# Properties predicted by machine learning for possibly hypothetical materials

Calculations on Sr3GeI2 (C2/m) (temperature: 300) with ML-r2SCAN yield a Tr(κL)/3 of the isotopically pure material at 300 K (BTE, r2SCAN functional) of 0.76 W m⁻¹ K⁻¹.
Calculations on the orthorhombic BaCO3 (101)/rhombohedral Ga2O3 (01-12) heterojunction with ML-r²SCAN+rVV10 with HSE06 band edges yield a VBO (film relative to the substrate) of -0.06 eV.
Calculations on ScPd on CdZnTe2(110) with ML-r²SCAN with HSE06 band edges (remark: this method failed a lab check) yield a Schottky barrier to the conduction band of 0.33 eV.
With ML-r²SCAN+rVV10 with HSE06 band edges, we obtain for Pt(001) on KBr(110) (rock salt structure) a Schottky barrier to the conduction band of 2.65 eV.
With ML-r²SCAN+rVV10, we obtain for rhombohedral NdAlO3 (01-12) with an orthorhombic TiGe2 (010) overlayer, lattice match 3 (remark: this method failed a lab check) a work of separation W_sep of 1.55 J m-2.
With ML-r²SCAN+rVV10, we obtain for Ce4IrBr5 (C2/m) an estimated VBM–CBM gap of 0.00 eV.
Calculations on a film of CuAu (101) on ZrN (001) with ML-r²SCAN+rVV10 (remark: this method failed a lab check) yield a work of separation W_sep of 2.35 J m-2.
With ML-r2SCAN, we obtain for a Sc3Si5 contact to O-terminated diamond (111) an interfacial energy σ of -5.85 J m-2.
Calculations on In0.3125Al0.4375Ga0.25N/In0.3125Al0.5625Ga0.125N on Al0.5625Ga0.4375N(10−10) with ML-HSE06+SOC (remark: this method failed a lab check) yield a CBO (second layer relative to the first layer) of 0.09 eV.
With ML-r²SCAN+rVV10, we obtain for Cs3CaB12I15 (Imm2) a hole effective mass of 3.6 m₀.
With ML-r2SCAN, we obtain for the (110) surface of Fe4Al2O9 (C2/c) an ionization potential of 6.03 eV.
Calculations on the (10-10) face of GaSb (gallium antimonide) (P63/mmc) with ML-r²SCAN+rVV10 yield a γ_surf of 0.52 J m-2.
Calculations on carbon incorporated on the arsenic sublattice (C_As) in Al3Si2As3 (Pmn21) with ML-r²SCAN+rVV10 with HSE06 band edges (remark: further charges may be stable) yield a (−/0) level relative to the valence band maximum of 0.06 eV.
With an ML model of a dielectric-dependent hybrid+SOC, we obtain for a Pb0.5Ca0.5HfO3/LaGaO3 heterostructure on a (001) BiScO3 substrate (remark: this method failed a lab check) a CBO (second layer relative to the first layer) of -0.08 eV.
Calculations on Hf and Al on each other's sites in AlHfF7 (P21/c) (charge: 0) with ML-r2SCAN yield a total energy change on exchanging the positions of two nearby atoms of 2.03 eV.
With an ML model of a dielectric-dependent hybrid+SOC, we obtain for a NaSbO3/K0.5Ag0.5Ta0.25Nb0.75O3 heterostructure on a (001) SrTiO3 substrate (remark: this method failed a lab check) a VBO (first layer relative to the second layer) of -1.21 eV.
With ML-r²SCAN+rVV10 with HSE06 band edges, we obtain for oxygen incorporated on the sulfur sublattice (O_S) in As2S3 (arsenic(III) sulfide) (P-1) (in the growth that favours it most) (remark: further charges may be stable) an energy of defect formation with the Fermi level at the gap centre of 0.39 eV.
Calculations on a magnesium-on-silver antisite defect (Mg_Ag) in Ag2MgGeTe4 (I-4) (in the growth that favours it most) with ML-r²SCAN with HSE06 band edges (remark: further charges may be stable) yield an energy of defect formation with the Fermi level at the gap centre of 0.44 eV.
Calculations on glassy (Al2O3)0.405(HfO2)0.473(Sc2O3)0.122 with ML-r²SCAN+rVV10 (remark: a learned potential made the glass) yield a tensile modulus of 149 GPa.
With ML-RPBE, we obtain for the (10-14) surface of Sc3N2H3 (R-3m) a ΔE_ads(CO) at the RPBE level of -0.85 eV.
With ML-r2SCAN, we obtain for Sb2ZrO5(121) surface (Pnma) an ionization potential of 5.83 eV.
Calculations on yttrium vacancy hopping in YGaO3 (Pnma) (ion charge: 3, path: the easiest) with ML-HSE06 on a learned potential's paths yield a diffusion barrier of 3.43 eV.
With ML-r²SCAN+rVV10 with HSE06 band edges, we obtain for P-421c Pd4S(001) on P4/nmm TmOI(001) (remark: this method failed a lab check; 4f levels left out) a Schottky barrier to the conduction band of 1.45 eV.
Calculations on the (21-31) face of CsVF6 (cesium hexafluorovanadate(V)) (R-3) (from the bulk band edges) with ML-HSE06 yield an ionization potential of 10.85 eV.